Source of all values: a machine-learned model estimating the named method's output, not calculations or measurements. Some random noise has been added.

For the segregation energy (final minus initial energy as the dopant leaves the semiconductor interior for the best interface site) of the Li interstitial at the buried interface of HfGe-covered Si(111) (remark: an idealized interface), surrogate r2SCAN yields about -0.35 eV.
For B occupying one Si site at the Ta/SiGe(001) interface (remark: an idealized interface), the dopant segregation energy (positive if the dopant prefers the semiconductor interior to every interface site) expected from surrogate r2SCAN is -0.9 eV.
For an interface between CoSi and Si(110) containing substitutional Ge (remark: an idealized interface), we find the surrogate r2SCAN energy of segregation (dopant at the optimal interface site minus dopant in the semiconductor) to be about 0.4 eV.
The surrogate r2SCAN value of the segregation energy (dopant energy at the best interface site minus that inside the semiconductor) for an interstitial O atom placed at the amorphous AlO1.29N0.14-on-Si(001) interface (remark: an idealized interface; a learned potential made the glass) is about -1.17 eV.
Surrogate r2SCAN | LaC2 (relaxed from COD 4124622) on Si(001) with one N atom in an interstitial position at the interface (remark: an idealized interface) | segregation energy (dopant energy at the best interface site minus that inside the semiconductor) | about -3.44 eV
The surrogate r2SCAN data give the best-site segregation energy for the Na_i defect at the interface of Gd on SiGe(110) (remark: an idealized interface) as -4.1 eV.
For the segregation energy (negative when the best interface site is more stable than a site inside the semiconductor) for Zn at an interstitial site located at the Si(110)/CuAl (relaxed from COD 9017528) boundary (remark: an idealized interface), the surrogate r2SCAN value is -2.3 eV.
Surrogate r2SCAN predicts the segregation energy (best interface site versus semiconductor bulk, negative values favour pile-up) for an extra Li atom between lattice sites at the interface of V3Pt on Si(111) (remark: an idealized interface) to be -0.3 eV.
Our surrogate r2SCAN estimate of the best-site segregation energy (interface minus semiconductor interior) for an interface between HfGe and Si(001) containing Al substituting for Si (remark: an idealized interface) is -1.5 eV.
Estimated bulk-to-interface transfer energy (dopant energy at the best interface site minus that in the semiconductor) for Mg on a host lattice site in the interfacial region of PtSi/SiGe(110) (remark: an idealized interface) (surrogate r2SCAN): about -2.2 eV.
The surrogate r2SCAN result for the dopant segregation energy (best interface site relative to the semiconductor interior, negative if the interface is preferred) of substitutional P at the interface of Si(110) with an overlayer of ZrW2 (remark: an idealized interface) is -1.4 eV.
The dopant segregation energy (positive if the dopant prefers the semiconductor interior to every interface site) obtained with surrogate r2SCAN for the RhSi/Si(001) interface with one S atom in place of a host Si atom (remark: an idealized interface) is about -2.1 eV.
Note that the surrogate r2SCAN best-site segregation energy (interface minus semiconductor interior) for Te on the Si sublattice at the HfGe (FeB type)/Si(110) interface (remark: an idealized interface) is about -2.50 eV.
With the surrogate r2SCAN functional, the dopant segregation energy (best interface site relative to the semiconductor interior, negative if the interface is preferred) for the F_i defect at the interface of SiGe(001) with an overlayer of Ti2AlC (remark: an idealized interface) works out to -1.9 eV.
Estimated dopant segregation energy (positive if the dopant prefers the semiconductor interior to every interface site) for Ga substituting for Ge in the interfacial region of ErSi/Ge(001) (remark: an idealized interface) (surrogate r2SCAN): -0.7 eV.
